Calculated results with some random noise added

Crystal	Symmetry	System	Functional	Remark	Result
alpha-quartz silica	P3$_{2}$21	nearest-neighbor H$_{i}$–Mg$_{Si}$ pair	approximate HSE06	the host may rearrange around Mg_Si(0)	binding energy E$_{b}$ (neutral defects, positive means attraction) 6.03 eV
Si2N2O	Cmc21	C on N's site next to interstitial H	approximate HSE06	-	binding energy E$_{b}$ (neutral defects, positive means attraction) 4.73 eV
ordered Hf$_{0.5}$Zr$_{0.5}$O$_{2}$	Pc	nearest-neighbor Y$_{Zr}$–Ta$_{Hf}$ pair, ordered mixed crystal	approximate HSE06	-	acceptor ionization energy (0/-) 4.57 eV
rhombohedral LaAlO3	R-3c	Mg on Al's site next to N on O's site	approximate HSE06	-	binding energy E$_{b}$ (Mg$_{Al}$′ + N$_{O}$′ → (Mg$_{Al}$-N$_{O}$)′′, positive means attraction) -0.25 eV
HfSiO4	I41/amd	Al on Si's site next to a vacancy of O	approximate HSE06	-	binding energy E$_{b}$ (Al$_{Si}^{×}$ + Vac$_{O}^{••}$ → (Al$_{Si}$-Vac$_{O}$)$^{••}$, positive means attraction) 1.19 eV
cadmium telluride	-	nearest-neighbor Cl$_{Te}$–Ag$_{Cd}$ pair	approximate HSE06	-	binding energy E$_{b}$ (Fermi level in the middle of the gap, positive means attraction) 0.96 eV
aluminum nitride	-	nearest-neighbor Zn$_{Al}$–Ca$_{Al}$ pair	approximate HSE06	-	acceptor ionization energy (0/-) 1.02 eV
germanium dioxide	P4$_{2}$/mnm	interstitial molybdenum diffusion, rutile, q = +2, unpaired electrons: 2	approximate HSE06	-	ΔE$_{m}$ ([0 0 1] direction) 2.28 eV
gallium antimonide	-	nearest-neighbor H$_{i}$–Vac$_{Ga}$ pair	approximate HSE06	-	(-/2-) thermodynamic transition level below the conduction band edge 0.75 eV
IGZO	P2/m	nearest-neighbor Vac$_{Zn}$–Ga$_{Zn}$ pair, ordered mixed crystal	approximate HSE06	-	binding energy E$_{b}$ (Fermi level at the conduction band minimum, positive means attraction) 0.9 eV
diamond (carbon)	-	nearest-neighbor O$_{C}$–Ge$_{C}$ pair	approximate HSE06	-	binding energy E$_{b}$ (Ge$_{C}^{×}$ + O$_{C}$′′ → (Ge$_{C}$-O$_{C}$)′′, positive means attraction) 3.45 eV
lithium tantalate	R3c	interstitial nickel diffusion, rhombohedral, q = 0	approximate r2SCAN	-	migration energy barrier E$_{m}$ parallel to the (0 0 1) plane 0.57 eV